| compound | method | remark | effective work function [eV] |
|---|---|---|---|
| amorphous hafnium oxide covered by crystalline V3Ru, with 4.5 interfacial O atoms per nm² | ML-DFT (r2SCAN) | a learned potential made the glass; this method failed a lab check | 4.07 |